Machine-learning estimates for real and hypothetical materials (not first-principles results):

1. Sn (100) (I4_1/amd) deposited on HfTe2 (0001) (P-3m1): ML-r2SCAN+rVV10 (remark: this method failed a lab check) interfacial work of separation 0.41 J/m^2
2. largely disordered La3Ni on amorphous Al2O3: ML-r2SCAN (remark: a learned potential made the glass) unrelaxed interfacial separation energy per unit area 3.69 J/m^2